Calculated results with some random noise added

monoclinic HfO2 (P21/c), complex of C on the O site and a N atom occupying an O site by approximate HSE06 (remark: C_O–N_O(+7) may not be converged; the host may rearrange around C_O–N_O(+5); a level of C_O–N_O may be missing) -> thermodynamic +7/+5 level above the valence band 0.11 eV
zinc-blende GaAs (F-43m), one S atom in place of a host As atom in the first coordination shell of the As monovacancy by approximate HSE06 (remark: the host may rearrange around S_As–v_As(0); S_As–v_As can rearrange into a lower defect) -> (+2/0) level measured from the valence band maximum 0.55 eV
β-Ga2O3, Cl on O's site next to N on O's site by approximate HSE06 -> ε(+1/0) referenced to the valence band edge 1.99 eV
hexagonal BN, Si occupying one B site next to Al on the B sublattice by approximate HSE06 -> E(+1/0) − E_VBM 3.46 eV